These calculated values have been blurred a little, so none is exact

Compound & Symmetry & System & Functional & Remark & Result \\
\hline
monoclinic HfO$_2$ & - & hafnium monovacancy neighboring hafnium-site tin & approximate HSE & the host may rearrange around Sn_Hf–v_Hf(-2); Sn_Hf–v_Hf(-4) may not be converged; Sn_Hf–v_Hf can rearrange into a lower defect & trap level E$_t$ − E$_v$ (−4/−2) 2.12 eV \\
hexagonal GaN & - & gallium-site tin neighboring gallium-site tin & approximate HSE & - & binding energy (Sn$_\text{Ga}$ (q = +1) + Sn$_\text{Ga}$ (q = +1) ⇌ (Sn$_\text{Ga}$-Sn$_\text{Ga}$) (q = +2), energy released on pairing) -0.56 eV \\
diamond cubic Si & Fd$\bar{3}$m & interstitial oxygen atom neighboring a substitutional nitrogen dopant & approximate HSE & - & trap level E$_t$ − E$_v$ (0/+1) 0.31 eV \\
h-BN & - & nitrogen-site oxygen neighboring nitrogen-site carbon & approximate HSE & - & trap level E$_t$ − E$_v$ (0/+1) 1.26 eV \\
α-quartz GeO$_2$ & - & oxygen divacancy & approximate HSE & - & trap depth E$_c$ − E$_t$ (−1/0) 0.2 eV \\
α-Al$_2$O$_3$ & R$\bar{3}$c & aluminum-site zinc neighboring oxygen-site carbon & approximate HSE & - & binding energy (C$_\text{O}$ (q = 0) + Zn$_\text{Al}$ (q = -1) ⇌ (C$_\text{O}$-Zn$_\text{Al}$) (q = -1), energy released on pairing) 0.3 eV \\
4H-CSi & - & silicon-site titanium neighboring carbon-site phosphorus & approximate HSE & - & binding energy (Fermi energy at the valence band edge, energy released on pairing) 0.63 eV \\
Rh & Fm-3m & Ag migration by the vacancy mechanism, fcc, on Rh's site, paired with a vacancy of Rh & approximate r²SCAN & - & 3D migration barrier 1.58 eV \\
HfZrO4 & Pc & C on O's site next to W on Hf's site, an ordered alloy & approximate HSE & the host may rearrange around C_O–W_Hf(+8); C_O–W_Hf(+8) may not be converged; the host may rearrange around C_O–W_Hf(+6); C_O–W_Hf(+6) may not be converged & trap level E$_t$ − E$_v$ (+6/+8) 1.58 eV \\
alpha-quartz O$_2$Si & - & interstitial hydrogen atom neighboring an oxygen monovacancy & approximate HSE & - & binding energy (V$_\text{O}$ (q = 0) + H$_\text{i}$ (q = +1) ⇌ (V$_\text{O}$-H$_\text{i}$) (q = +1), energy released on pairing) 0.91 eV \\
CuAu-I ordered As$_2$GaIn & P$\bar{4}$m2 & indium monovacancy, an ordered alloy & approximate HSE & v_In can rearrange into a lower defect; at or just beyond a band edge in HSE06 & trap level E$_t$ − E$_v$ (−3/−2) 0.93 eV \\
bixbyite O$_3$Sc$_2$ & - & zirconium hopping between interstitial positions, q=+4 & approximate HSE & - & 3D migration barrier 3.3 eV \\
hafnon (HfO$_4$Si) & - & hafnium-site yttrium neighboring a silicon-on-hafnium antisite defect & approximate HSE & the host may rearrange around Si_Hf–Y_Hf(+1) & trap level E$_t$ − E$_v$ (0/+1) 0.69 eV \\
baddeleyite (O$_2$Zr) & - & zirconium-site yttrium neighboring oxygen-site chlorine & approximate HSE & the host may rearrange around Cl_O–Y_Zr(+2) & trap level E$_t$ − E$_v$ (+2/+4) 0.11 eV \\
monoclinic Ga$_2$O$_3$ & - & interstitial gallium neighboring oxygen-site nitrogen & approximate HSE & - & binding energy (neutral defects, energy released on pairing) 2.37 eV \\
GaInO$_4$Zn & P2/m & interstitial fluorine atom neighboring indium-site hafnium, an ordered alloy & approximate HSE & Hf_In–F_i(+2) can rearrange into a lower defect; the host may rearrange around Hf_In–F_i(+1); Hf_In–F_i can rearrange into a lower defect & trap level E$_t$ − E$_v$ (+1/+2) 0.16 eV \\
bixbyite In$_2$O$_3$ & Ia$\bar{3}$ & indium-site molybdenum neighboring indium-site magnesium & approximate HSE & - & binding energy (Fermi energy at the conduction band edge, energy released on pairing) 0.41 eV \\
wurtzite OZn & - & zinc-site lithium neighboring oxygen-site chlorine & approximate HSE & Li_Zn probably holds its hole too weakly here & binding energy (Cl$_\text{O}$ (q = +1) + Li$_\text{Zn}$ (q = -1) ⇌ (Cl$_\text{O}$-Li$_\text{Zn}$) (q = 0), energy released on pairing) 1.28 eV \\
rutile SnO2 & P42/mnm & Al on Sn's site & approximate HSE & - & trap level E$_t$ − E$_v$ (−1/0) 0.77 eV \\
zincblende AsGa & - & bromine hopping between interstitial positions, q=+1 & approximate HSE & - & 3D migration barrier 0.74 eV \\
2H-AlN & - & aluminum-site yttrium neighboring aluminum-site lithium & approximate HSE & the host may rearrange around Li_Al–Y_Al(+2); the host may rearrange around Li_Al–Y_Al(+1) & trap depth E$_c$ − E$_t$ (+1/+2) 5.47 eV \\